## C9H14Br2N4 [P21/m]
ML-r2SCAN+rVV10 results
bulk elastic modulus: 12.7 GPa

## Li3TaO4 [I-43m]
ML-r2SCAN+rVV10 results
rigidity modulus: 73 GPa

## (131)-oriented FrCdScTe3 surface [Cmcm]
ML-r2SCAN+rVV10 results
surface energy γ: 0.39 J m-2

## Ga5P3Se3 [Pmm2], sulfur incorporated on the phosphorus sublattice
ML-HSE06 results
remark: further charges may be stable
acceptor ionization energy (0/−): 1.49 eV